Estimates from a network trained on simulations for possibly hypothetical materials (not first-principles results).

ruthenium aluminide (110) on an yttrium orthovanadate (100) (zircon structure) substrate
functional: ML-r2SCAN+rVV10 with HSE06 band edges
electron Schottky barrier: 0.41 eV

Al2BeTe4 [I-4, No. 82], Al on the Be site, in the growth that favours it most
functional: ML-r2SCAN+rVV10 with HSE06 band edges
remark: further charges may be stable
defect formation energy E^f for a mid-gap Fermi level: 0.13 eV

BaAsPN4 [Cc, No. 9]
functional: ML-r2SCAN
effective mass (holes): 1.92 m_e

CrMgC2 [I-42d, No. 122]
functional: ML-HSE06
predicted Eg: 0.31 eV

BiTlPt [F-43m, No. 216], neutral Pt monovacancy, Pt-rich
functional: ML-r2SCAN
defect formation energy: 0.48 eV

AlGaO3 [C2/m, No. 12], F on the O site, in the growth that favours it most
functional: ML-r2SCAN with HSE06 band edges
remark: further charges may be stable
defect formation energy E^f for a mid-gap Fermi level: -0.11 eV

film of I-42d zinc tin arsenide (100) on P4_32_12 copper(I) sulfide (101)
functional: ML-r2SCAN+rVV10
remark: this method failed a lab check
work of interfacial separation: 0.89 J/m^2

2L-Na2Pt(OH)6
functional: ML-r2SCAN+rVV10
remark: this method failed a lab check
interlayer separation energy: 0.620 J/m^2

Ti3Sc2Se3 [P-31m, No. 162]
functional: ML-r2SCAN
formation energy from the elements: -1.16 eV/atom

YRuGaSb3 [Cmce], (011) surface
functional: ML-r2SCAN+rVV10
vacuum work function: 4.37 eV

GaCuSeS [I2_12_12_1, No. 24], Si on the Ga site
functional: ML-DD-RSH-CAM
remark: further charges may be stable
(+1/0) thermodynamic transition level above the valence band edge: 2.25 eV

Bi2CoBa [Cmcm, No. 63]
functional: ML-r2SCAN+rVV10
formation energy from the elements: -0.42 eV/atom

Tl(0001) on PbWO4(001) (scheelite structure)
functional: ML-r2SCAN+rVV10
remark: this method failed a lab check
work of separation (WoS): 0.39 J/m^2

In0.125Al0.0625Ga0.8125As/AlAs on AlAs0.8125Sb0.1875(110)
functional: ML-HSE06 + spin-orbit coupling
remark: this method failed a lab check
conduction band offset of AlAs with respect to In0.125Al0.0625Ga0.8125As: 0.43 eV

Ti2Ga on 6H-SiC(000-1)
functional: ML-r2SCAN with HSE06 band edges
remark: this method failed a lab check
electron Schottky barrier: 0.66 eV

Fe3Al4Si5 [Amm2, No. 38]
functional: ML-r2SCAN
predicted Eg: 0.00 eV